Surrogate-model predictions

When Fddd TiSi2(111) on Fm-3m ThGe(100) is calculated with estimated r2SCAN+rVV10, the work of separation is 1.87 J/m².
When Fd-3m TiW(100) [bcc (100)] on Pnna GeAsSe(001) is calculated with estimated r2SCAN+rVV10 (remark: this method failed a lab check: work of separation), the work of separation is 2.92 J/m².
We ran estimated r2SCAN+rVV10 on cubic LuRh$_2$(111)/TiSi$_2$(010) [Cmcm] and found that its work of separation is 4.63 J/m².
We ran estimated r2SCAN+rVV10 on the Ta-ended tungsten carbide-structured TaN(10$\bar{1}$2)–Ti(0001) interface (remark: this method has passed no lab check, and failed one on pairs that react) and found that its work of separation is 4.23 J/m².
When Fm-3m HoTe(100) on Fm-3m TaC(100) is calculated with estimated r2SCAN+rVV10, the work of separation is 1.31 J/m².
When cubic Nb$_3$Au(110)/hexagonal AuSn(10$\bar{1}$1) is calculated with estimated r2SCAN+rVV10, the work of separation is 3.22 J/m².
When cubic K$_3$AuO(110)/cubic AlSb(110) is calculated with estimated r2SCAN+rVV10, the work of separation is 0.37 J/m².
We ran estimated r2SCAN+rVV10 on hexagonal Ti$_2$AlC(0001)/rhombohedral Al$_2$O$_3$(11$\bar{2}$3) (remark: this method failed a lab check: work of separation) and found that its work of separation is 2.39 J/m².
We ran estimated r2SCAN+rVV10 on Pm-3m TiTc(100) on I41/a SrZnF4(001) (remark: this method failed a lab check: work of separation) and found that its work of separation is 1.34 J/m².
When cubic TmMg(100)/rhombohedral B$_6$O(01$\bar{1}$2) is calculated with estimated r2SCAN+rVV10 (remark: this method failed a lab check: work of separation), the work of separation is 3.93 J/m².
We ran estimated r2SCAN+rVV10 on Pm-3m NiAl(110) on P-3m1 ThCu2P2(10-11) (remark: this method failed a lab check: work of separation) and found that its work of separation is 1.67 J/m².
We ran estimated r2SCAN+rVV10 on cubic Ni$_3$Si(110)/cubic MgTe$_2$(110) (remark: this method failed a lab check: work of separation) and found that its work of separation is 2.4 J/m².